Estimated by a model fitted to DFT

Compound, Symmetry, Case, Method, Remark, Result
cubic BN, -, empty N lattice site in the first coordination shell of Cr at an interstitial site, ML-HSE06, shallow levels aren't counted, 0/-1 thermodynamic level below the CBM 0.81 eV
Sc2O3, -, "Be_Sc–V_Sc pair in the -4 charge state, bixbyite", ML-r2SCAN, -, energy barrier for diffusion (excluding formation) 1.97 eV
bulk 2H-WSe2, -, substitutional Ti on the W site adjacent to the Se vacancy, ML-predicted HSE06, shallow levels aren't counted, transition level above valence band (0/-1) 0.21 eV
"Hf0.5Zr0.5O2 in hafnia's polar orthorhombic form, with Hf and Zr in alternate (001) planes", -, La_Zr substitutional defect and Ti substituting for Zr side by side, estimated HSE06, -, binding energy (positive if they attract) (Fermi level at mid-gap) 0.24 eV
GeO2, P3121, "migration of interstitial Co, α-quartz, charge +1", ML-predicted r2SCAN, -, migration enthalpy 0.31 eV
bulk 2H-MoS2, -, N on S's site next to Si on S's site, ML-HSE06, shallow levels aren't counted, +1/0 level relative to the VBM 0.05 eV
bixbyite Y2O3, -, interstitial sodium beside the oxygen vacancy, estimated HSE06, shallow levels aren't counted, ε(0/-1) above the valence band maximum 5.55 eV
wurtzite ZnO, -, Se_O with a neighbouring V_O with charge +2, ML-estimated HSE06, -, diffusion barrier 1.84 eV
LiTaO3, -, "S in interstitial configuration carrying total charge -2, rhombohedral", ML-predicted r2SCAN, -, migration barrier 1.24 eV
wurtzite AlN, P63mc, substitutional Sn on the Al site in the first coordination shell of substitutional Cl on the N site, ML-predicted HSE06, shallow levels aren't counted, thermodynamic charge transition level (+3/+1) from the valence band 2.77 eV
alpha-Al2O3, R-3c, one Fe atom in place of a host Al atom adjacent to Ca occupying one Al site, estimated HSE06, shallow levels aren't counted, transition level below conduction band (+1/0) 7.14 eV
zinc-blende GaAs, -, mobile interstitial Co in charge state +3, ML-r2SCAN, -, hopping barrier for long-range diffusion 1 eV
2H-WS2, -, interstitial Cu atom in the first coordination shell of Ga occupying one W site, ML-estimated HSE06, shallow levels aren't counted, position of the -1/-2 level above the VBM 0.6 eV
rutile (TiO2), -, La atom occupying a Ti site next to a Mg atom occupying a Ti site, surrogate HSE06, shallow levels aren't counted, transition level for 0/-1 relative to the VBM 0.5 eV
wurtzite GaN, -, complex of Li at an interstitial site and one N atom in an interstitial position at nearest-neighbour separation, estimated HSE06, -, binding energy of the pair in charge state 0 1.4 eV
InP, F-43m, "N atom at an interstitial site carrying total charge -1, zinc-blende", surrogate r2SCAN, -, migration barrier 1.55 eV
C, Fd-3m, "+1 state of diffusing Ag interstitials, diamond-cubic", surrogate r2SCAN, -, long-range migration barrier 2.73 eV
3C-SiC, -, vacancy of C next to interstitial F, ML-HSE06, -, binding energy for E_F pinned at the conduction band's bottom 1.95 eV
diamond-cubic germanium, -, "vacancy-mediated vanadium diffusion on the germanium sublattice, neutral", surrogate r²SCAN, -, migration barrier 1.25 eV
polar orthorhombic HfO2, -, Mg_Hf-O_i complex, ML-HSE06, -, fixed-charge binding energy for Mg_Hf(-2) + O_i(0) → Mg_Hf–O_i(-2) 0.54 eV
NiSi, -, "W on Ni moving with a neighbouring V_Ni, orthorhombic", surrogate r2SCAN, -, migration barrier 2.58 eV
bixbyite In2O3, -, Mo on In's site next to Ti on In's site, estimated HSE06, -, association energy for Mo_In(+3) + Ti_In(+1) → Mo_In–Ti_In(+4) -0.76 eV
cubic BAs, F-43m, Li_i defect directly beside one Li atom in an interstitial position, ML-predicted HSE06, -, binding energy (positive if they attract) (Li_i(+1) + Li_i(+1) → Li_i–Li_i(+2)) -0.33 eV
monoclinic ZrO2, -, nearest-neighbor pair of an O_i interstitial and a Fe_Zr substitution, ML-HSE06, -, charge-conserving binding energy for Fe_Zr(0) + O_i(0) → Fe_Zr–O_i(0) 0.56 eV